# Values estimated by a neural network for real and hypothetical materials

Within ML-RPBE, an orthorhombic Na<sub>3</sub>PaO<sub>4</sub>(001) slab (space group Fmmm, orthorhombic) is found to have an energy of oxygen adsorption with the revised Perdew–Burke–Ernzerhof (RPBE) functional of 2.72 eV.
The (010) surface of TaRu2 (space group Cmmm) was studied in ML-RPBE, where its RPBE-calculated adsorption energy E<sub>ads</sub> for CO equals -1.75 eV.